Estimates, from a fitted model

Table. ML-estimated band-gap energy [electronvolts].
CdSb$_2$MoO$_7$, 3.3
BiCN, 2.0
Ba$_2$SnAs$_2$, 0.51
Rb$_2$Ti$_4$O$_9$ (rubidium tetratitanate), 3.3
Zn$_{2.36}$Cd$_{0.64}$P$_2$, 1.1
CdSi$_{0.99}$Sn$_{0.01}$AsP, 2.0
Bi2Te0.69S2.31 [R-3m], 0.39
Al$_3$NaS$_4$Se, 3.9
Na2HgS2 [P43212], 2.6
Rb2Gd2Sb2Se9, 1.4
GeNCl [P4/nmm], 4.1
Rb3GdSe3, 2.8
Cs$_2$SnI$_{0.52}$Cl$_{5.48}$, 3.4
BaSMo2O9 [P21], 3.2
Gd$_2$Co$_2$Se$_2$O$_3$, 1.4
KBiP1.4Sb0.6S6, 2.1
Cs2Sn0.93In0.1I5.9, 1.2
CoLiS2, 0.9
SnPtSe4, 1.0
Ta1.4Nb0.6Cu3O8, 2.4
CsY2Ag3Se5, 1.8
BaLi$_2$Ge$_{0.04}$Sn$_{0.96}$Se$_4$, 2.2
I$_3$Au, 1.0
CsO$_3$Ta, 3.9